Machine-learning estimates, not calculations

Compound; Symmetry; Case; Method; Result
polar orthorhombic HfO2; Pca21; nearest-neighbour pair of the Sc_Hf substitutional defect and P occupying one Hf site; ML-HSE06; equilibrium binding energy at the conduction band's bottom -0.16 eV
theta-Al2O3; C2/m; Sn on Al's site next to Zn on Al's site; surrogate HSE06; binding energy of the 0 complex 0.61 eV
4H-SiC; -; B_Si substitutional defect as a nearest neighbour of one Cr atom in place of a host Si atom; ML-estimated HSE06; binding energy of the neutral pair 0.78 eV